Approximate values: calculated results with some random noise added.

As for indium interstitial migration in rhombohedral LiTaO₃ (q = +3), the migration barrier in the (0 0 1) plane with approximate HSE06 hybrid DFT comes out at about 3.93 eV.
This section concerns gallium interstitial migration in aluminum nitride (AlN) (q = +1), whose migration barrier in the (0 0 1) plane in approximate HSE06 hybrid DFT is 0.3 eV.
Evaluating the migration barrier in the (0 0 1) plane for lanthanum interstitial migration in hexagonal BN (q = +3) with approximate r2SCAN meta-GGA gives about 0.14 eV.
For the 3D migration energy barrier Em for chlorine interstitial migration in rhombohedral LaAlO₃ (q = -1) (remark: The lowest form's or the saddle's largest moves, in the smaller cell and then in HSE06, add up to over 0.8 Å, so HSE06's value is less sure), the approximate r2SCAN meta-GGA value is 0.8 eV.
For molybdenum interstitial migration in wurtzite BeO (q = +2, unpaired electrons: 2), the migration barrier in the (0 0 1) plane at the approximate r2SCAN meta-GGA level of theory is 1.59 eV.
The migration barrier in the (0 0 1) plane obtained with approximate HSE06 hybrid DFT for zinc interstitial migration in 4H-SiC (q = +2) is 1.47 eV.
The [0 0 1] migration barrier that approximate r2SCAN meta-GGA assigns to V_Hf-mediated La_Hf diffusion in monoclinic HfO₂ (q = -5) is about 3.5 eV.
For indium interstitial migration in corundum Al₂O₃ (q = +3), the 3D migration energy barrier Em at the approximate r2SCAN meta-GGA level of theory is about 3.0 eV.
Approximate HSE06 hybrid DFT migration barrier in the (0 0 1) plane for sodium interstitial migration in bulk 2H-WSe₂ (q = +1) (remark: r2SCAN's barrier changed by -0.11 eV from the smaller supercell to the larger, so it may not be converged in the cell's size): 1.2 eV.
Based on approximate HSE06 hybrid DFT, the migration barrier in the (0 0 1) plane for argon interstitial migration in corundum Al₂O₃ (q = 0) (remark: The lowest form's or the saddle's largest moves, in the smaller cell and then in HSE06, add up to over 0.8 Å, so HSE06's value is less sure) is estimated at about 1.2 eV.
